Machine-learning estimates, not calculations

ML-estimated r2SCAN gives As_O bound to a nearest-neighbour O vacancy carrying total charge +1 in HfO2 (polar orthorhombic) a migration barrier of 1.95 eV.